Predictions of a model fitted to DFT for possibly hypothetical materials:

With ML-DFT-r2SCAN, we obtain for GaCl2F in Immm a heat of formation of -1.8 eV/atom.
Calculations on Sn2GaHf6 in Immm with ML-DFT-r2SCAN yield a heat of formation of -0.4 eV/atom.
Calculations on PdTlTeO6 in P-31c with ML-DFT-r2SCAN yield a heat of formation of -0.8 eV/atom.
With ML-DFT-r2SCAN, we obtain for CaSiTe2O8 in P21/c a heat of formation of -2.0 eV/atom.